triclinic C8H12FNO4S [P-1, no. 2] by ML-HSE06 hybrid DFT → predicted energy gap 5.08 eV
Ba5Be5B5P4H5N6 [P-1] by ML-DD-r2SCANH with spin-orbit coupling → predicted energy gap 2.78 eV
LiTiNiP2O9 [P-1] by ML-HSE06 hybrid DFT → predicted energy gap 1.47 eV
orthorhombic Ba6Zn(SH)S6Cl [Pmn2_1, no. 31] by ML-HSE06 hybrid DFT → predicted energy gap 3.30 eV
Sr4Ga2ZrWO12 [P4/m] by ML-HSE06 hybrid DFT → predicted energy gap 4.22 eV
monoclinic ScInO3 [P2_1, no. 4] by ML-DD-RSH-CAM with spin-orbit coupling → predicted energy gap 5.39 eV
orthorhombic Ag4WO4 [Cmmm, no. 65] by an ML model of an optimally tuned hybrid with spin-orbit coupling → predicted energy gap 1.08 eV
orthorhombic RaCuGaP2 [Cmc2_1, no. 36] by ML-HSE06 hybrid DFT → predicted energy gap 0.41 eV